ML-HSE06 + SOC predicts that AlP0.625Sb0.375/GaAs on Zn0.625Cd0.375Se(001) (remark: this method failed a lab check) has a barrier height for electrons going from AlP0.625Sb0.375 to GaAs of -0.2 eV. ML-HSE06 + SOC predicts that InP/In0.125Al0.875As0.125Sb0.875 on ZnTe(001) (remark: this method failed a lab check) has a barrier height for electrons going from InP to In0.125Al0.875As0.125Sb0.875 of 0.9 eV. ML-HSE06 + SOC gives In0.8125Ga0.1875As/In0.75Al0.25As on InP(001) (remark: this method failed a lab check) a barrier height for electrons going from In0.8125Ga0.1875As to In0.75Al0.25As of 0.3 eV. ML-HSE06 + SOC predicts that the Ga0.6875Al0.3125As/GaSb0.1875As0.8125 heterojunction on GaAs(110) (remark: this method failed a lab check) has a barrier height for electrons going from Al0.3125Ga0.6875As to GaAs0.8125Sb0.1875 of -0.2 eV.